At the ML-r2SCAN level, LaPd2Bi [Pmmn] shows an E_f of -0.81 eV per atom.

According to ML-r2SCAN, the a-SiO2/a-HfO2 heterostructure with a ternary oxide interlayer of 75 cation% La and 25 cation% Ta (remark: a learned potential made the glass; this method failed a lab check; the HfO2 is largely crystalline) has a threshold voltage shift of -0.501 V.

At the ML-r2SCAN level, Zr3U6MnSn3Ir18 [R3] shows an intraband plasma frequency of 1.59 eV.

According to ML-r²SCAN with HSE06's shift, amorphous Al85Pt8Ge7 oxide (remark: a learned potential made the glass; this method failed a lab check) has an estimated E_g (Tauc) of 4.85 eV.

At the ML-r²SCAN+rVV10 with HSE06 band edges level, fluorine incorporated on the selenium sublattice in CsTeSe3 [P21/c] (growth conditions most conducive to defect formation) (remark: further charges may be stable) shows a defect formation energy E^f for a mid-gap Fermi level of 0.85 eV.

According to ML-r²SCAN+rVV10, Sn(100) on top of LiGaO2(010) (remark: this method failed a lab check) has a W_sep of 0.85 J/m^2.

At the ML-HSE06 + SOC level, Al0.375Ga0.625As/In0.1875Al0.0625Ga0.75As0.875Sb0.125 on GaAs(110) (remark: this method failed a lab check) shows a valence band offset of the first layer with respect to the second layer of -0.50 eV.

According to ML-r²SCAN+rVV10, a-Ta0.1W0.09Si0.54H0.27 (ρ = 2.205 g/cm³) (remark: a learned potential made the glass) has a Young modulus of 114 GPa.